Estimated by a model fitted to DFT

Compound & Space group & System & Functional & Remark & Result \\
\hline
ferroelectric orthorhombic HfO2 & - & Ta(Hf)-Na(i) pair & surrogate DFT-HSE06 & shallow levels aren't counted & transition level above valence band (-2/-3) 5.24 eV \\
β-Ga2O3 & C2/m & W on Ga's site next to interstitial O & ML-DFT-HSE06 & shallow levels aren't counted & transition level above valence band (+1/0) 2.96 eV \\
quartz (SiO2) & P3221, no. 154 & Lu(Si)-V(Si) pair & estimated DFT-HSE06 & shallow levels aren't counted & transition level above valence band (-1/-2) 4.43 eV \\
zircon-type HfSiO4 & - & Cl(O)-Re(Hf) pair & ML-estimated DFT-HSE06 & shallow levels aren't counted & transition level above valence band (+3/+2) 2.05 eV \\